A fitted model's guesses for materials that may not exist.

Within ML-r2SCAN meta-GGA, Ca2TiIr4Zn3 (space group P-4m2) is found to have an imaginary part of the interband dielectric function at 5 eV of 6.40.
Ga4TiPd3Ca2 (space group P-4m2, tetragonal) was studied in ML-r2SCAN meta-GGA, where its imaginary part of the interband dielectric function at 5 eV equals 5.74.
Within ML-r2SCAN meta-GGA, Cu5Ga3 (space group Cmcm) is found to have an imaginary part of the interband dielectric function at 5 eV of 7.54.
Ba5Co2B4 (space group Fmmm, orthorhombic) was studied in ML-r2SCAN meta-GGA, where its imaginary part of the interband dielectric function at 5 eV equals 3.57.
Within ML-r2SCAN meta-GGA, AgNiZn30Mn8 (space group P3, trigonal) is found to have an imaginary part of the interband dielectric function at 5 eV of 6.63.
Zn6CuPtAu (space group P1) was studied in ML-r2SCAN meta-GGA, where its imaginary part of the interband dielectric function at 5 eV equals 5.42.
Within ML-r2SCAN meta-GGA, SnMg4Pt3Ca2 (space group Fmm2, orthorhombic) is found to have an imaginary part of the interband dielectric function at 5 eV of 4.71.
Within ML-r²SCAN+rVV10, IrCuBi2 (space group Cmcm) is found to have an imaginary part of the interband dielectric function at 5 eV of 10.2.
Within ML-r2SCAN meta-GGA, InZn5Y12 (space group Immm, orthorhombic) is found to have an imaginary part of the interband dielectric function at 5 eV of 5.21.
Al11NbCa (space group C2/m, monoclinic) was studied in ML-r2SCAN meta-GGA, where its imaginary part of the interband dielectric function at 5 eV equals 5.93.
Within ML-r²SCAN+rVV10, Y6GeAs3S2 (space group C2/m) is found to have an imaginary part of the interband dielectric function at 5 eV of 8.10.
Zr5CoZn4 (space group P4/mmm) was studied in ML-r2SCAN meta-GGA, where its imaginary part of the interband dielectric function at 5 eV equals 7.76.
Ta15TiAl (space group I4/mmm) was studied in ML-r2SCAN meta-GGA, where its imaginary part of the interband dielectric function at 5 eV equals 14.5.
Ni5Cu8Fe5Ba4 (space group Cm, monoclinic) was studied in ML-r2SCAN meta-GGA, where its imaginary part of the interband dielectric function at 5 eV equals 4.58.
Zn3In4NiPd4Au4 (space group P1) was studied in ML-r2SCAN meta-GGA, where its imaginary part of the interband dielectric function at 5 eV equals 5.79.
Within ML-r2SCAN meta-GGA, ZnHf3N (space group Cmcm, orthorhombic) is found to have an imaginary part of the interband dielectric function at 5 eV of 7.43.
Within ML-r2SCAN meta-GGA, Al16Mn7Zr6 (space group Fm-3m, cubic) is found to have an imaginary part of the interband dielectric function at 5 eV of 10.0.
Within ML-r2SCAN meta-GGA, Ti2NiPd2 (space group Cmc21) is found to have an imaginary part of the interband dielectric function at 5 eV of 9.0.
Within ML-r²SCAN+rVV10, LiAgTe2Pd4Se4 (space group Cmc21, orthorhombic) is found to have an imaginary part of the interband dielectric function at 5 eV of 5.16.
GaAg2CaS4 (space group I-42m, tetragonal) was studied in ML-r2SCAN meta-GGA, where its imaginary part of the interband dielectric function at 5 eV equals 6.46.
Within ML-r2SCAN meta-GGA, SnRhCa4 (space group C2/m, monoclinic) is found to have an imaginary part of the interband dielectric function at 5 eV of 4.47.
Within ML-r2SCAN meta-GGA, CeMg4In4GaPd2 (space group C2) is found to have an imaginary part of the interband dielectric function at 5 eV of 4.55.
GaZnAu5 (space group Cmcm, orthorhombic) was studied in ML-r2SCAN meta-GGA, where its imaginary part of the interband dielectric function at 5 eV equals 4.69.
SnInNb8Mn4C3 (space group R-3m, rhombohedral) was studied in ML-r2SCAN meta-GGA, where its imaginary part of the interband dielectric function at 5 eV equals 11.3.
AgCoTi3Sc4Hf (space group Pca21, orthorhombic) was studied in ML-r2SCAN meta-GGA, where its imaginary part of the interband dielectric function at 5 eV equals 5.91.
Within ML-r2SCAN meta-GGA, AlCu6Pd5 (space group Immm, orthorhombic) is found to have an imaginary part of the interband dielectric function at 5 eV of 5.41.
PbOs3Ni2Pr7 (space group P-62m, hexagonal) was studied in ML-r2SCAN meta-GGA, where its imaginary part of the interband dielectric function at 5 eV equals 7.68.
Au5AgY6 (space group Cmmm, orthorhombic) was studied in ML-r2SCAN meta-GGA, where its imaginary part of the interband dielectric function at 5 eV equals 6.73.
Within ML-r2SCAN meta-GGA, Pd3In3Zr5Ba3O (space group Cmcm, orthorhombic) is found to have an imaginary part of the interband dielectric function at 5 eV of 6.39.
Within ML-r2SCAN meta-GGA, GaAlCr (space group P4/nmm, tetragonal) is found to have an imaginary part of the interband dielectric function at 5 eV of 11.6.
Ga2Zn5Y5 (space group C2/m, monoclinic) was studied in ML-r2SCAN meta-GGA, where its imaginary part of the interband dielectric function at 5 eV equals 8.17.
Within ML-r2SCAN meta-GGA, NbTi3N (space group Pm-3m, cubic) is found to have an imaginary part of the interband dielectric function at 5 eV of 8.5.